Within ML-r²SCAN, a tetragonal Pt8Sc(110) slab (space group I4/mmm) is found to have a vacuum work function of 5.38 eV.
Within ML-r²SCAN, amorphous Al35Si33Hf32 oxide (remark: a learned potential made the glass) is found to have a static dielectric constant of 9.2.